# Machine-learning estimates for known or invented materials (not simulated directly)

According to ML-r²SCAN+rVV10 with HSE06 band edges, the Si₂N₂O (010)–Fe (110) interface has a barrier height ΦBn of 3.90 eV. According to ML-r2SCAN meta-GGA, LaY₃Mg [C2/m] has a formation energy from the elements of 0.01 eV/atom. According to an ML model of a learned potential, melt-quenched amorphous Si-doped Al₂O₃ (24 cation % Si) has a density ρ of 2.76 g/cc. According to ML-r2SCAN meta-GGA, Ca₂Ir₃Co [R3̄m] has a modulus of rigidity of 58 GPa. At the ML-r2SCAN meta-GGA level, melt-quenched amorphous iron-boron-phosphorus (28 at.% Fe, 27 at.% B and 45 at.% P) (remark: a learned potential made the glass) shows a formation energy per atom (E_form) of -0.05 eV/atom. At the ML-r²SCAN+rVV10 level, Fd-3m Gd2Sn2O7(110) on P42/mnm SnO2(100) (remark: this method failed a lab check) shows a work of separation W_sep of 1.07 J m-2. At the ML-r²SCAN with HSE06's shift level, amorphous Co51P42Al7 oxide (remark: a learned potential made the glass; this method failed a lab check) shows a predicted optical band gap Eg from the Tauc plot of 4.26 eV. According to ML-r²SCAN with HSE06 band edges, the ZnSe (001)/HfOs interface (remark: this method failed a lab check) has a barrier height ΦBn of 0.97 eV. According to an ML model of a dielectric-dependent hybrid with spin–orbit coupling, KNbO3/La0.5Bi0.5InO3 on BaSn0.5Ge0.5O3(001) (remark: this method failed a lab check) has a VBO (first layer − the second layer) of -0.58 eV. At the ML-r2SCAN meta-GGA level, CoIrAl2 [Cm] shows a predicted electronic band gap of 0.00 eV. According to ML-PBEsol with spin–orbit coupling, La₅AlTe₄ [P4/m] has an intrinsic resistivity at 300 K of 38.0 μΩ cm. According to ML-r²SCAN with HSE06 band edges, the 6H-SiC (0001)/TiB interface (remark: this method failed a lab check) has a barrier height ΦBn of 0.74 eV.